Neural-network predictions for materials that may not exist (not simulated directly):

ZnMg₁₄RaO₁₆ [P4/mmm] was studied in ML-DFT (r2SCAN), where its electron DOS mass m_de equals 0.3 mₑ. Within ML-r2SCAN+rVV10, B8H17ClN2 [P21] is found to have an electron DOS mass m_de of 4 mₑ. La3YSe6 [R-3] was studied in ML-r2SCAN+rVV10, where its electron DOS mass m_de equals 5 mₑ. C₁₆H₁₀I₂OSe [P1̄] was studied in ML-r2SCAN+rVV10, where its electron DOS mass m_de equals 5 mₑ. NiCuCaBa₃O₇ [Imm2] was studied in ML-DFT (r2SCAN), where its electron DOS mass m_de equals 6 mₑ. Ga₃BeMg₂Br₃Cl₁₂ [P1̄] was studied in ML-r2SCAN+U+rVV10, where its electron DOS mass m_de equals 0.5 mₑ. ZrAgCsSe₃ [Cmcm] was studied in ML-r2SCAN+rVV10, where its electron DOS mass m_de equals 1.8 mₑ. Ni2SnRuF12 [P2/c] was studied in ML-DFT (r2SCAN), where its electron DOS mass m_de equals 19 mₑ.